Estimates, from a fitted model

For each compound: ML-estimated volume per atom [Å³ per atom]; ML-estimated hardness [GPa]; ML-estimated volume modulus [gigapascals]; ML-estimated Debye temperature [K]
FNaPRb2 | 26.4, 1.55, 23.6, 230
SbH5C4S2N4 | 13.72, 1.24, 9.9, 200
CdCs2O2 | 24.0, 1.77, 34.0, 170
F6H5N2SbTe2 | 13.59, 1.02, 17.9, 200
CoCuS8Ti3 | 17.79, 3.72, 84, 370
Ag12As2F21Se2 | 15.10, 1.49, 45.5, 190
Br11C3F15Si3 | 23.0, 1.06, 8.0, 150
P-1 Sr0.75Ba0.25Cr2SeO8 | 13.91, 5.01, 58, 360
Ba2H3N4Ta | 14.75, 4.16, 53, 270
Li7.6H0.4GeO6 | 9.58, 4.00, 66, 640
Cs0.99Li0.01InSe2O8 | 16.93, 2.50, 25.4, 240
Cs2CrBH6C4F5 | 14.03, 2.21, 17.2, 220
Cmcm Ni2Y2Si3 | 16.58, 7.7, 118, 460
DyGe5H4O8 | 13.62, 3.42, 34.0, 300
I41md Al2Se2Te | 28.1, 2.56, 28.4, 230
BiIr3O16PPb6 | 14.67, 4.20, 74, 220
Dy2O6W | 12.65, 7.3, 158, 400
HIO4 | 12.80, 1.73, 21.2, 240
B2CsH4MnO14P3 | 11.53, 3.60, 45.6, 410
AlCr4Se8 | 20.7, 4.32, 70, 270
P212121 KO9VW2 | 14.71, 4.75, 43.7, 290
P-3m1 YbMn0.01Zn1.99Sb2 | 25.3, 2.63, 51, 200
As2Co6Ge3S24Sm6 | 20.4, 3.73, 59, 300
ZnAs4H2C4O6 | 15.98, 2.80, 16.3, 220